Compound; Symmetry; Case; Theory; Remark; Result
Ge1 In4 S4; #205; C substituting for Ge (C_Ge); an ML model of the study of a defect (r2SCAN, against HSE06's band edges); further charges may be stable; mid-gap defect formation energy in the most favourable chemical-potential limit 2.74 eV
Fr2O2Se; P-3m1; Ir on Se's site; an ML model of the study of a defect (r2SCAN, against HSE06's band edges, with one trapped carrier's self-interaction removed); further charges may be stable; mid-gap defect formation energy in the most favourable chemical-potential limit 2.70 eV
Cd1 Hg1 S2; #31; La substituting for Hg (La_Hg), in the growth that favours it most; ML-r2SCAN+rVV10 with HSE06 band edges; further charges may be stable; E_form (EF at midgap) 0.72 eV
Bi2 S1 Te2; #166; C substituting for S (C_S), in the growth that favours it most; ML-r2SCAN+rVV10 with HSE06 band edges; further charges may be stable; E_form (EF at midgap) 4.34 eV
half-Heusler ZrRhSb; -; Ga substituting for Sb (Ga_Sb), in the growth that favours it most; ML-r2SCAN with HSE06 band edges; further charges may be stable; E_form (EF at midgap) 0.69 eV
Cu2 S2 Se2 Si1 Zn1; #5; Pr substituting for Zn (Pr_Zn), in the growth that favours it most; ML-r2SCAN with HSE06 band edges; further charges may be stable; E_form (EF at midgap) 2.09 eV
BaCaTe4; I422; Te on Ba's site, in the growth that favours it most; ML-r2SCAN with HSE06 band edges; further charges may be stable; E_form (EF at midgap) 0.88 eV
Mg5 S2 Te3; #1; N substituting for Te (N_Te), in the growth that favours it most; ML-r2SCAN with HSE06 band edges; further charges may be stable; E_form (EF at midgap) 1.50 eV
BaAl2Sb2O7; R32; interstitial H, in the growth that favours it most; ML-r2SCAN with HSE06 band edges; further charges may be stable; E_form (EF at midgap) 0.92 eV
Ba2 O8 Ti3; #12; O vacancy (V_O), in the growth that favours it most; ML-r2SCAN with HSE06 band edges; further charges may be stable; E_form (EF at midgap) -1.92 eV
Hf2 O5 Sr1; #12; Cl substituting for O (Cl_O), in the growth that favours it most; ML-r2SCAN with HSE06 band edges; further charges may be stable; E_form (EF at midgap) -0.11 eV
BaSrLa8Si6O26; P3; interstitial La, in the growth that favours it most; ML-r2SCAN with HSE06 band edges; further charges may be stable; E_form (EF at midgap) 2.11 eV
Al1 Ca6 N5; #193; Al antisite on the Ca site (Al_Ca), in the growth that favours it most; ML-r2SCAN with HSE06 band edges; further charges may be stable; E_form (EF at midgap) 0.15 eV
Mg5 O6 Zn1; #12; F substituting for O (F_O), in the growth that favours it most; ML-r2SCAN with HSE06 band edges; further charges may be stable; E_form (EF at midgap) 0.62 eV
Sr5Si2N6; P212121; Ta on Sr's site; an ML model of the study of a defect (r2SCAN, against HSE06's band edges, with one trapped carrier's self-interaction removed); further charges may be stable; mid-gap defect formation energy in the most favourable chemical-potential limit 2.05 eV
Bi1 O4 Ta1; #52; F substituting for O (F_O), in the growth that favours it most; ML-r2SCAN with HSE06 band edges; further charges may be stable; E_form (EF at midgap) -0.53 eV